Estimated by a model fitted to DFT

- 3C-CSi [F-43m], substitutional boron on the silicon site complexed with substitutional sulfur on the carbon site: surrogate HSE06 hybrid DFT binding energy (positive if they attract) (between neutral defects) 3.93 eV
- m-HfO2, substitutional nitrogen on the oxygen site complexed with substitutional rhenium on the hafnium site: ML-predicted HSE06 hybrid DFT binding energy (positive if they attract) (N_O(+5) + Re_Hf(+3) → N_O–Re_Hf(+8)) -2.66 eV
- diamond cubic Si, interstitial fluorine complexed with interstitial nickel: ML-estimated HSE06 hybrid DFT binding energy (positive if they attract) (Fermi level at the valence band's top) 0.21 eV
- α-Al2O3 [R-3c], substitutional nitrogen on the oxygen site complexed with substitutional silicon on the oxygen site: estimated HSE06 hybrid DFT binding energy (positive if they attract) (N_O(-1) + Si_O(+2) → N_O–Si_O(+1)) 3.05 eV
- zinc blende CdTe [F-43m], interstitial hydrogen complexed with interstitial nickel: ML-predicted HSE06 hybrid DFT binding energy (positive if they attract) (H_i(-1) + Ni_i(0) → H_i–Ni_i(-1)) 0.38 eV
- monoclinic O2Zr [P2_1/c], substitutional indium on the zirconium site complexed with substitutional scandium on the zirconium site: surrogate HSE06 hybrid DFT binding energy (positive if they attract) (In_Zr(-1) + Sc_Zr(-1) → In_Zr–Sc_Zr(-2)) -0.14 eV
- wurtzite GaN, substitutional rhenium on the gallium site complexed with substitutional scandium on the gallium site: surrogate HSE06 hybrid DFT binding energy (positive if they attract) (Fermi level at mid-gap) 0.16 eV
- rutile SnO2 [P42/mnm], Hf on Sn's site next to Lu on Sn's site: estimated HSE06 hybrid DFT binding energy (positive if they attract) (Hf_Sn(0) + Lu_Sn(+1) → Hf_Sn–Lu_Sn(+1)) 0.47 eV
- HfO4Zr [Pc], hafnium vacancy complexed with interstitial potassium, compositionally ordered alloy: ML-estimated HSE06 hybrid DFT binding energy (positive if they attract) (between neutral defects) 5.83 eV
- rutile O2Ti [P4_2/mnm], substitutional aluminum on the titanium site complexed with substitutional arsenic on the oxygen site: surrogate HSE06 hybrid DFT binding energy (positive if they attract) (Al_Ti(-1) + As_O(-1) → Al_Ti–As_O(-2)) 0.14 eV
- alpha-quartz SiO2 [P3221], Ca on Si's site next to interstitial Li: surrogate HSE06 hybrid DFT binding energy (positive if they attract) (Ca_Si(-1) + Li_i(+1) → Ca_Si–Li_i(0)) 1.92 eV
- C [Fd-3m], substitutional gallium dopant complexed with interstitial chromium: ML-predicted HSE06 hybrid DFT binding energy (positive if they attract) (Ga_C(-1) + Cr_i(+1) → Ga_C–Cr_i(0)) 1.9 eV
- B4 OZn, substitutional lithium on the zinc site complexed with interstitial potassium: estimated HSE06 hybrid DFT binding energy (positive if they attract) (between neutral defects) 3.25 eV
- α-quartz GeO2 [P3121], S on O's site next to interstitial Cr: estimated HSE06 hybrid DFT binding energy (positive if they attract) (S_O(0) + Cr_i(-1) → S_O–Cr_i(-1)) 0.52 eV
- rhombohedral LaAlO3 [R-3c], Zr on Al's site next to interstitial La: ML-predicted HSE06 hybrid DFT binding energy (positive if they attract) (between neutral defects) 0.56 eV
- diamond-cubic Ge, substitutional carbon dopant complexed with a substitutional magnesium dopant: ML-predicted HSE06 hybrid DFT binding energy (positive if they attract) (between neutral defects) 0.76 eV
- zircon-type HfO4Si, substitutional nitrogen on the oxygen site complexed with substitutional tungsten on the hafnium site: ML-estimated HSE06 hybrid DFT binding energy (positive if they attract) (N_O(-1) + W_Hf(-3) → N_O–W_Hf(-4)) -0.87 eV
- 2H-Se2W, substitutional tantalum on the tungsten site complexed with interstitial sodium: ML-HSE06 hybrid DFT binding energy (positive if they attract) (Ta_W(-1) + Na_i(+1) → Ta_W–Na_i(0)) 0.39 eV
- zinc-blende SiGe [F-43m], S on Si's site next to vanadium (V, which isn't a vacancy) on Ge's site, an ordered alloy: ML-estimated HSE06 hybrid DFT binding energy (positive if they attract) (S_Si(+2) + vanadium_Ge(-1) → S_Si–vanadium_Ge(+1)) 1.41 eV
- cubic AsGa, substitutional carbon on the arsenic site complexed with gallium on the arsenic site: ML-predicted HSE06 hybrid DFT binding energy (positive if they attract) (Fermi level at the conduction band's bottom) -0.47 eV
- bixbyite In2O3 [Ia-3], Ag on In's site next to Cl on O's site: ML-HSE06 hybrid DFT binding energy (positive if they attract) (Ag_In(-1) + Cl_O(+1) → Ag_In–Cl_O(0)) 1.08 eV
- sinoite (N2OSi2), substitutional chlorine on the nitrogen site complexed with substitutional niobium on the silicon site: ML-predicted HSE06 hybrid DFT binding energy (positive if they attract) (Cl_N(+1) + Nb_Si(0) → Cl_N–Nb_Si(+1)) 2.25 eV
- wurtzite AlN, nitrogen divacancy: estimated HSE06 hybrid DFT binding energy (positive if they attract) (between neutral defects) 1.03 eV
- β-Ga2O3 [C2/m], Ag on Ga's site next to P on O's site: ML-predicted HSE06 hybrid DFT binding energy (positive if they attract) (Ag_Ga(-2) + P_O(+1) → Ag_Ga–P_O(-1)) 1.29 eV